Learned estimates of DFT results for real and hypothetical materials (not first-principles results):

[ML-r2SCAN + spin-orbit coupling] C2H20CdN6O12Se2 (space group P-1, #2): valence spin splitting coefficient α = 0.0000 eV Å
[ML-r2SCAN + spin-orbit coupling] MgZnAl4O8 (space group P42/n): valence spin splitting coefficient α = 0.0000 eV Å
[ML-r2SCAN + spin-orbit coupling] BaZnAm2O5 (space group I4/mcm): valence spin splitting coefficient α = 0.0000 eV Å
[ML-r2SCAN + spin-orbit coupling] K2PdO6H6 (space group R-3, #148): valence spin splitting coefficient α = 0.0000 eV Å
[ML-r2SCAN + spin-orbit coupling] Pd3MnNa8Fr4F20 (space group P4/mbm, #127): valence spin splitting coefficient α = 0.0000 eV Å
[ML-r2SCAN + spin-orbit coupling] LiBaAgGeS4 (space group I-4): valence spin splitting coefficient α = 0.0664 eV Å
[ML-r2SCAN + spin-orbit coupling] EuMgBe2(BO3)2F2 (space group P-3): valence spin splitting coefficient α = 0.0000 eV Å
[ML-r2SCAN + spin-orbit coupling] Se15H10O2 (space group P-1): valence spin splitting coefficient α = 0.0000 eV Å
[ML-r2SCAN + spin-orbit coupling] ScMg2O3I (space group P4/nmm, #129): valence spin splitting coefficient α = 0.0000 eV Å
[ML-r2SCAN + spin-orbit coupling] CaSe2O5 (space group Pbcn, #60): valence spin splitting coefficient α = 0.0000 eV Å
[ML-r2SCAN + spin-orbit coupling] Zn2InAgSe2S2 (space group P21): valence spin splitting coefficient α = 0.1396 eV Å
[ML-r2SCAN + spin-orbit coupling] Rh4S5Cl2 (space group Pnma, #62): valence spin splitting coefficient α = 0.0000 eV Å
[ML-r2SCAN + spin-orbit coupling] ThBr3I (space group C2/m, #12): valence spin splitting coefficient α = 0.0000 eV Å
[ML-r2SCAN + spin-orbit coupling] KBrF2 (space group Pmmn, #59): valence spin splitting coefficient α = 0.0000 eV Å
[ML-r2SCAN + spin-orbit coupling] Sn3H7C3BrO (space group P-1): valence spin splitting coefficient α = 0.0000 eV Å
[ML-r2SCAN + spin-orbit coupling] NbAgO3 (space group R-3, #148): valence spin splitting coefficient α = 0.0000 eV Å